Approximate values: calculated results with some random noise added.

The table lists the approximate DFT (r2SCAN) ideal work of separation with unrelaxed surfaces for largely disordered Re3Ca on amorphous HfSiO4 (remark: a learned potential made the glass) as about 3.8 J/m2.
In this work, the bulk-to-interface segregation energy ΔE<sub>seg</sub> (AlAs bulk reference) for B in place of Al or Ga at the interface of AlAs on GaAs(001) (1.56×10¹⁴ per cm²) at the approximate hybrid DFT (HSE06) level is about -0.14 eV.
At the approximate HSE06+SOC (Ansatz) level, the ΔE<sub>seg</sub> (bulk reference) for P_Si at the a-Ti<sub>0.50</sub>Si<sub>0.50</sub>/Si contact (plane 5, site 8, 4 Si neighbours, wide sample 1) is about 0.02 eV.
The valence band offset (HfS<sub>2</sub> relative to HfSeS) for 1L-HfSeS/1L-HfS<sub>2</sub> (remark: this method failed a lab check: barrier for holes), according to approximate r2SCAN+rVV10 with HSE06 band edges, is -0.68 eV.
For the ideal work of separation for Pt (001) on top of VN (001) (rock salt type), the approximate r2SCAN+rVV10 value is about 2.73 J/m2.
Modelling a-ZrO<sub>2</sub> with a crystalline Hf<sub>3</sub>AlN<sub>4</sub> overlayer, with 4.5 interfacial O atoms per nm² (remark: a learned potential made the glass) with approximate DFT (r2SCAN), one finds that the ideal work of separation with unrelaxed surfaces is 5.47 J/m2.
Approximate HSE06+SOC | In0.1875Al0.8125N/In0.0625Al0.5Ga0.4375N on GaN(0001) | conduction band offset (In<sub>0.0625</sub>Al<sub>0.5</sub>Ga<sub>0.4375</sub>N relative to In<sub>0.1875</sub>Al<sub>0.8125</sub>N) | about 0.02 eV
Approximate hybrid DFT (HSE06) puts the complex binding energy (positive means attraction) for F<sub>O</sub><sup>+</sup> + Sr<sub>Zr</sub><sup>2-</sup> → (F<sub>O</sub>–Sr<sub>Zr</sub>)<sup>-</sup> for the (Sr<sub>Zr</sub> + F<sub>O</sub>) complex in monoclinic zirconium dioxide at 0.33 eV.
